Approximate values from a learned model for materials that may not exist

Calculations on Y2Er3Se7 (space group C2/m) with ML-r2SCAN meta-GGA yield a product of resistivity and electron mean free path along the least favourable axis of 340 ×10⁻¹⁶ Ω m².